ML estimates for possibly hypothetical materials.

K2SrSi4Ir6O19 (space group P-3, No. 147)
functional: ML-DFT-r2SCAN
predicted band gap: 1.8 eV

NiCr3Fe4 (space group P4/mmm, No. 123)
functional: ML-DFT-r2SCAN
bulk modulus: 146 GPa